Properties predicted by machine learning for possibly hypothetical materials (not simulated directly).

| Formula | Space group | Functional | Intraband plasma frequency [eV] |
|---|---|---|---|
| orthorhombic In2Sn2Sc5 | Cmce | ML-r2SCAN meta-GGA | 2.00 |
| hexagonal Fe4BiSb7Pd8 | P-6m2 | ML-r2SCAN meta-GGA | 2.95 |